Machine-learning estimates for real and hypothetical materials:

ML-r²SCAN run on NbRu₂ (space group P-3m1, No. 164) finished: Debye sound velocity vD = 3.39 km s⁻¹
ML-r²SCAN run on Ta₂Ni₃S₈ (space group Pbam, No. 55) finished: Debye sound velocity vD = 2.60 km s⁻¹
ML-r²SCAN run on MnCo₂Pd₁₈Ru₃ (space group P4/mmm, No. 123) finished: Debye sound velocity vD = 2.81 km s⁻¹
ML-r²SCAN run on Gd₃CoRu (space group Pc, No. 7) finished: Debye sound velocity vD = 1.77 km s⁻¹
ML-r²SCAN run on MnGa₄SiGe₁₀Pt₈ (space group P-42m, No. 111) finished: Debye sound velocity vD = 2.07 km s⁻¹
ML-r2SCAN+U run on CrTiSbO6 (space group P42nm) finished: Debye sound velocity vD = 5.13 km s⁻¹
ML-r²SCAN run on MnGa₇Pd₄Rh₂ (space group P4/mmm, No. 123) finished: Debye sound velocity vD = 2.21 km s⁻¹
ML-r²SCAN run on YRh2GeSi (space group I4mm) finished: Debye sound velocity vD = 3.67 km s⁻¹
ML-r²SCAN run on Ni₄PdAu (space group P4/mbm, No. 127) finished: Debye sound velocity vD = 2.62 km s⁻¹
ML-r²SCAN run on Y₅Cu₁₂Ge₅Pd₁₈ (space group R-3m, No. 166) finished: Debye sound velocity vD = 2.50 km s⁻¹
ML-r²SCAN run on Sr3La9Mg4Bi2 (space group P-421m) finished: Debye sound velocity vD = 2.05 km s⁻¹
ML-r2SCAN+rVV10 run on AgPb₂AsSe₄ (space group P2/m, No. 10) finished: Debye sound velocity vD = 1.94 km s⁻¹
ML-r2SCAN+U run on Ta₂Ga₂Sb₂Rh₄O₁₇ (space group P-3c1, No. 165) finished: Debye sound velocity vD = 3.55 km s⁻¹
ML-r2SCAN+rVV10 run on Tc2O5(SO4)2 (space group C222) finished: Debye sound velocity vD = 2.27 km s⁻¹
ML-r2SCAN+rVV10 run on LaSrZn₂ (space group R3m, No. 160) finished: Debye sound velocity vD = 1.95 km s⁻¹
ML-r²SCAN run on SrBaNiGe2Si (space group C2/c) finished: Debye sound velocity vD = 2.77 km s⁻¹
ML-r²SCAN run on Pt₈RuSe₈ (space group Fm-3m, No. 225) finished: Debye sound velocity vD = 2.19 km s⁻¹
ML-r²SCAN run on Cu₂SnO₅ (space group P2₁/c, No. 14) finished: Debye sound velocity vD = 3.45 km s⁻¹
ML-r²SCAN run on Mn₆Zn₃Sn₂B₂ (space group P-62m, No. 189) finished: Debye sound velocity vD = 3.19 km s⁻¹
ML-r2SCAN+rVV10 run on Ba₄Ca₄P₄SeS (space group I4/mmm, No. 139) finished: Debye sound velocity vD = 2.99 km s⁻¹
ML-r²SCAN run on Y2Cr2C3 (space group C2/m) finished: Debye sound velocity vD = 4.15 km s⁻¹
ML-r²SCAN run on WAl₃ (space group Cmmm, No. 65) finished: Debye sound velocity vD = 4.18 km s⁻¹
ML-r²SCAN run on BaSrSn₄ (space group P2/m, No. 10) finished: Debye sound velocity vD = 2.21 km s⁻¹
ML-r²SCAN run on Ti₆FeZn₂ (space group P-62m, No. 189) finished: Debye sound velocity vD = 3.34 km s⁻¹